These notes report only estimates from a machine-learned model of what the named methods would give, not calculations or measurements. Some random noise has been added.

If ML-HSE06 is used for the Zr_i defect paired with a single C atom replacing Si at nearest-neighbour distance in SiO2, the resulting binding energy (energy released when two neutral defects form a neutral pair) is 4.3 eV.
Entry for monolayer WSe2 with an adsorbed N atom sitting right next to a single Si atom replacing Se: ML-HSE06 pair dissociation energy (energy needed to split the neutral pair into isolated neutral defects) = 2.4 eV.
Note that the ML-HSE06 binding energy (neutral pair relative to its separate neutral parts, positive if bound) for bixbyite In2O3 containing the Ti interstitial and a single Si atom replacing O as nearest neighbours is 2.1 eV.
ML-HSE06 binding energy (drop in energy from two distant neutral defects to one neutral pair) for the Cl interstitial and La at a site normally held by Ga on neighbouring sites in GaSb (F-43m): 1.4 eV.
Q: What is the ML-HSE06 defect-defect binding energy for vanadium at a site normally held by Hf immediately neighbouring P at a site normally held by O in polar orthorhombic HfO2 (remark: all defects neutral)? A: 4.53 eV.
Note on an adsorbed Li atom and Sb occupying one S site side by side in monolayer WS2: binding energy (drop in energy from two distant neutral defects to one neutral pair) with ML-HSE06 is 1.9 eV.
With ML-HSE06, the pair binding energy (energy of the isolated neutral defects minus that of the neutral pair) for the Al_In substitutional defect and one N atom in an interstitial position side by side in bixbyite In2O3 is 0.74 eV.
Turning to HfZrO4 (Pc) in which the V_Zr defect has captured the Ag interstitial, the ML-HSE06 binding energy (drop in energy from two distant neutral defects to one neutral pair) amounts to 8.1 eV.
The ML-HSE06 data give the neutral-pair binding energy for the nearest-neighbour pair of a single S atom replacing O and the Re-on-Al substitution in LaAlO3 as 0.8 eV.
For a pair of adjacent defects in fluorite CeO2 comprising the Nb-on-Ce substitution and interstitial Fe, ML-HSE06 gives the defect-pair binding energy (all species neutral, positive for attraction) as about 2.2 eV.
The ML-HSE06 result for the binding energy (cost of moving the two defects far apart, all species neutral) of the As-on-O substitution adjacent to a vacancy on the O sublattice in hexagonal La2O3 is about 2.7 eV.
The ML-HSE06 pair binding energy for quartz-type GeO2 with one Pt atom in place of a host Ge atom sitting right next to the Cu_i defect (remark: all defects neutral) is 3.9 eV.
In the case of a single Li interstitial and the S_i defect on neighbouring sites in GaP, the binding energy (neutral pair relative to its separate neutral parts, positive if bound) from ML-HSE06 is 1.1 eV.
We report the ML-HSE06 defect-defect binding energy for a defect pair in quartz-type GeO2 with substitutional W on the Ge site next to interstitial W (remark: all defects neutral) as 2.08 eV.
For a system consisting of a defect pair in Ga2O3 (C2/m) with the Ti_i defect next to one Ni atom in an interstitial position (remark: all defects neutral), the ML-HSE06 binding energy is 0.25 eV.
If you need the pair stabilization energy (energy saved by combining two neutral defects into a neutral complex) for the 1NN complex of the Na_Cd substitutional defect with an extra Fe atom between lattice sites in zinc-blende CdTe, ML-HSE06 gives 1.83 eV.
With ML-HSE06, the binding energy (neutral pair relative to its separate neutral parts, positive if bound) for a defect pair in bulk hexagonal BN with an interstitial C atom next to a single Mo interstitial is 4.2 eV.
